Machine-learning estimates, not calculations

- cubic SrHg (111) on rhombohedral Sb2Te2Se (0001): surrogate r2SCAN+rVV10 (remark: this method failed a lab check: work of separation) work of separation 0.9 J/m²
- Pnnm Pd2B(010) on P6/mmm YSi2(10-11): surrogate r2SCAN+rVV10 work of separation 2.3 J/m²
- tetragonal BaSrTi2O6 (110) [perovskite (100)] on tetragonal LaOF (001): surrogate r2SCAN+rVV10 work of separation 2 J/m²
- hexagonal MnAs (10-10) on hexagonal Be (0001): surrogate r2SCAN+rVV10 work of separation 1.8 J/m²
- Fd-3m SrPd2(111) on Fd-3m HfMo2(111): surrogate r2SCAN+rVV10 work of separation 3.9 J/m²
- tetragonal CuAl2 (211) on cubic LaSe (100): surrogate r2SCAN+rVV10 work of separation 1.5 J/m²
- Fm-3m TiC(100) on Pmmn Ag3Sn(100): surrogate r2SCAN+rVV10 work of separation 1.5 J/m²
- Fd-3m ZrMo2(110) on C2/m Pt3Si(10-1): surrogate r2SCAN+rVV10 work of separation 5.4 J/m²
- trigonal SrMg2Bi2 (10-11) on tetragonal MnF2 (101): surrogate r2SCAN+rVV10 work of separation 0.8 J/m²
- Fm-3m SrS(100) on Cmcm CaPtO3(011): surrogate r2SCAN+rVV10 work of separation 1.2 J/m²
- P21212 Pd7Se4(100) on Pna21 MgSiN2(010): surrogate r2SCAN+rVV10 (remark: this method failed a lab check: work of separation) work of separation 1.5 J/m²
- rhombohedral Ni3S2 (10-11) on orthorhombic Mo2C (101): surrogate r2SCAN+rVV10 work of separation 2.6 J/m²
- orthorhombic Y4C5 (100) on hexagonal Mg (10-10): surrogate r2SCAN+rVV10 work of separation 1 J/m²
- orthorhombic Ta5B6 (010) on cubic ZnS (110): surrogate r2SCAN+rVV10 (remark: this method failed a lab check: work of separation) work of separation 1.2 J/m²
- tetragonal Pt3Ge (101) on cubic NiSi2 (110): surrogate r2SCAN+rVV10 work of separation 3.1 J/m²
- cubic TiN (100) on cubic Mo3Ga (100): surrogate r2SCAN+rVV10 work of separation 2.7 J/m²